Surrogate-model predictions

Crystal  Method  Remark  Work of separation [J/m²]
I41md NbP(103) on P63/mcm Ti5Si3(10-10)  estimated r²SCAN+rVV10  -  3.83
film of CaTi2O4(010) (Cmcm) on CuSe2(001) (Pnnm)  estimated r²SCAN+rVV10  -  2.26
film of Ir2P(100) (Fm-3m) on WSe2(0001) (P63/mmc)  estimated r²SCAN+rVV10  this method failed a lab check: work of separation  1.72
Fdd2 Ag2O3(010) on P42/nmc HfO2(100)  estimated r²SCAN+rVV10  -  2.39